amorphous Si0.81Y0.19O0.346N1.039 / ML-r2SCAN with HSE06's shift (remark: a learned potential made the glass; this method failed a lab check) / predicted Tauc gap 4.39 eV
ZnGa2O4 (110) [Fd-3m] with an Al (100) [Fm-3m] overlayer, lattice match 3 / ML-r2SCAN+rVV10 with HSE06 band edges (remark: this method failed a lab check) / electron barrier 0.33 eV